Crystal  Method  Remark  Estimated optical band gap (Tauc) [eV]
amorphous Mo oxynitride with 75% N  ML-r2SCAN with HSE06's shift  a learned potential made the glass; this method failed a lab check  2.66
amorphous Ta88Al12 oxide  ML-r2SCAN with HSE06's shift  a learned potential made the glass; this method failed a lab check  4.71
a-As₆₆Nb₃₄  ML-r2SCAN with HSE06's shift  a learned potential made the glass; this method failed a lab check  1.97
a-Zr₀.₄₃Al₀.₃₅B₀.₁₄Si₀.₀₈OxNy (N/(N+O) = 0.28)  ML-r2SCAN with HSE06's shift  a learned potential made the glass; this method failed a lab check  3.89
a-La₂₃Mg₃₈Te₃₉  ML-r2SCAN with HSE06's shift  a learned potential made the glass; this method failed a lab check  2.21
a-HfO₂-ZrO₂-PbO-SiO₂ (13 mol% ZrO₂, 13 mol% PbO and 12 mol% SiO₂, balance HfO₂)  ML-r2SCAN with HSE06's shift  a learned potential made the glass; this method failed a lab check  4.55
a-As₃₁Ge₆₉  ML-r2SCAN with HSE06's shift  a learned potential made the glass; this method failed a lab check  0.48
a-Al₂O₃-SrO-SiO₂ (35.7 mol% SrO and 21.4 mol% SiO₂, balance Al₂O₃)  ML-r2SCAN with HSE06's shift  a learned potential made the glass; this method failed a lab check  5.63
a-As₁₇In₄₈S₃₅  ML-r2SCAN with HSE06's shift  a learned potential made the glass; this method failed a lab check  0.77
a-HfO₂-Al₂O₃-La₂O₃-TiO₂ (24.2 mol% TiO₂, 20.1 mol% Al₂O₃ and 14.1 mol% La₂O₃, balance HfO₂)  ML-r2SCAN with HSE06's shift  a learned potential made the glass; this method failed a lab check  4.52
amorphous Nb34Pb34Ta32 oxide  ML-r2SCAN with HSE06's shift  a learned potential made the glass; this method failed a lab check  4.02
a-Si₀.₆₁Hf₀.₃₉OxNy (N/(N+O) = 0.5)  ML-r2SCAN with HSE06's shift  a learned potential made the glass; this method failed a lab check  4.00
amorphous In52Ga40Al8 oxide  ML-r2SCAN with HSE06's shift  a learned potential made the glass; this method failed a lab check  2.54
amorphous Zr87Hf7Ge6 oxide  ML-r2SCAN with HSE06's shift  a learned potential made the glass; this method failed a lab check  5.09
a-Si₀.₉₆Al₀.₀₄O₁.₉₈  ML-r2SCAN with HSE06's shift  a learned potential made the glass; this method failed a lab check  7.84
a-Ge₂₈In₁₉S₅₃  ML-r2SCAN with HSE06's shift  a learned potential made the glass; this method failed a lab check  1.05